# Output of a DFT surrogate

ML-r2SCAN on a learned potential's paths gives vacancy-mediated Ag self-diffusion in Ag2CoSiS4 (space group I-42m, #121) (ion charge: 1, path: the easiest) a migration barrier of 0.44 eV.

ML-HSE06 on a learned potential's paths predicts that vacancy-mediated Cu self-diffusion in Ca2YCu3Ge2Te7 (space group C2, #5) (ion charge: 1, path: the easiest) has a migration barrier of 0.61 eV.

ML-r2SCAN on a learned potential's paths gives vacancy-mediated O self-diffusion in YbTe3O8 (space group P-1, #2) (path: the easiest) a migration barrier of 0.65 eV.

ML-HSE06 on a learned potential's paths predicts that vacancy-mediated Ba self-diffusion in BaMo(TeO4)2 (space group P-1, #2) (ion charge: 2, path: the easiest) has a migration barrier of 1.40 eV.